Machine-learning estimates (not calculations).

We ran ML-r2SCAN+rVV10 on a Sn(100) contact to single-layer MoSSe (Se side down) and found that its unrelaxed separation energy per unit area is 0.41 J/m².

We ran ML-r2SCAN+rVV10 on a ZrSiTe contact to single-layer ZrSe2 and found that its unrelaxed separation energy per unit area is 0.27 J/m².

When a HfSiS contact to single-layer PtTe2 is calculated with ML-r2SCAN+rVV10, the unrelaxed separation energy per unit area is 0.32 J/m².

We ran ML-r2SCAN+rVV10 on a Ca2N contact to single-layer MoSi2N4 and found that its unrelaxed separation energy per unit area is 0.88 J/m².

When a Pt3Sn(111) contact to single-layer MoSi2N4 is calculated with ML-r2SCAN+rVV10, the unrelaxed separation energy per unit area is 0.47 J/m².

We ran ML-r2SCAN+rVV10 on a ZrTe2 contact to single-layer PdS2 and found that its unrelaxed separation energy per unit area is 0.26 J/m².

When a PtTe contact to single-layer SnSe is calculated with ML-r2SCAN+rVV10, the unrelaxed separation energy per unit area is 0.42 J/m².

When a Ni(100) contact to single-layer PdS2 is calculated with ML-r2SCAN+rVV10, the unrelaxed separation energy per unit area is 2.70 J/m².

When monolayer phosphorene on NbS2 is calculated with ML-r2SCAN+rVV10, the unrelaxed separation energy per unit area is 0.36 J/m².

We ran ML-r2SCAN+rVV10 on a W(110) contact to single-layer Sb2Te3 and found that its unrelaxed separation energy per unit area is 3.14 J/m².

We ran ML-r2SCAN+rVV10 on an Y(10-10) contact to single-layer WSSe (S side down) and found that its unrelaxed separation energy per unit area is 2.60 J/m².

We ran ML-r2SCAN+rVV10 on a NiSi2(111) contact to single-layer h-BN and found that its unrelaxed separation energy per unit area is 0.28 J/m².

When a NiTe2 contact to single-layer BiOCl is calculated with ML-r2SCAN+rVV10, the unrelaxed separation energy per unit area is 0.23 J/m².

We ran ML-r2SCAN+rVV10 on monolayer BiOBr on NiTe2 and found that its unrelaxed separation energy per unit area is 0.24 J/m².

We ran ML-r2SCAN+rVV10 on monolayer PtTe2 on ZrTe2 and found that its unrelaxed separation energy per unit area is 0.26 J/m².

We ran ML-r2SCAN+rVV10 on a Sc(0001) contact to single-layer WS2 and found that its unrelaxed separation energy per unit area is 2.00 J/m².

We ran ML-r2SCAN+rVV10 on a Cu(100) contact to single-layer α-In2Se3 (octahedral In down) and found that its unrelaxed separation energy per unit area is 1.58 J/m².

When monolayer MoS2 on IrTe2 is calculated with ML-r2SCAN+rVV10, the unrelaxed separation energy per unit area is 0.30 J/m².

When monolayer GeS on Cd(10-10) is calculated with ML-r2SCAN+rVV10, the unrelaxed separation energy per unit area is 0.50 J/m².

When a Ni(111) contact to single-layer BiOI is calculated with ML-r2SCAN+rVV10, the unrelaxed separation energy per unit area is 0.68 J/m².

When a Pt3Sn(111) contact to single-layer PtTe2 is calculated with ML-r2SCAN+rVV10, the unrelaxed separation energy per unit area is 1.41 J/m².

When a Sn(101) contact to single-layer WSi2N4 is calculated with ML-r2SCAN+rVV10, the unrelaxed separation energy per unit area is 0.29 J/m².

We ran ML-r2SCAN+rVV10 on a NbSe2 contact to single-layer PtSe2 and found that its unrelaxed separation energy per unit area is 0.31 J/m².

When a PtTe2 contact to single-layer phosphorene is calculated with ML-r2SCAN+rVV10, the unrelaxed separation energy per unit area is 0.33 J/m².

We ran ML-r2SCAN+rVV10 on a ZrTe2 contact to single-layer MoSi2N4 and found that its unrelaxed separation energy per unit area is 0.28 J/m².

When a NbS2 contact to single-layer MoTe2 is calculated with ML-r2SCAN+rVV10, the unrelaxed separation energy per unit area is 0.37 J/m².

When monolayer MoSSe (S side down) on Cu3Au(111) is calculated with ML-r2SCAN+rVV10, the unrelaxed separation energy per unit area is 0.85 J/m².

When a NbSe2 contact to single-layer Sb2Te3 is calculated with ML-r2SCAN+rVV10, the unrelaxed separation energy per unit area is 0.31 J/m².

We ran ML-r2SCAN+rVV10 on a Nb(100) contact to single-layer SnSe2 and found that its unrelaxed separation energy per unit area is 7.04 J/m².

When a TiN(110) contact to single-layer ZrS3 is calculated with ML-r2SCAN+rVV10, the unrelaxed separation energy per unit area is 2.94 J/m².

When monolayer MoSi2N4 on Ag(100) is calculated with ML-r2SCAN+rVV10, the unrelaxed separation energy per unit area is 0.43 J/m².

When an Ir(100) contact to single-layer BiOI is calculated with ML-r2SCAN+rVV10, the unrelaxed separation energy per unit area is 0.97 J/m².